Calculated results with some random noise added

monoclinic HfO2 [P21/c], F_O-V_O pair; approximate HSE06; binding energy for all-neutral constituents 0.52 eV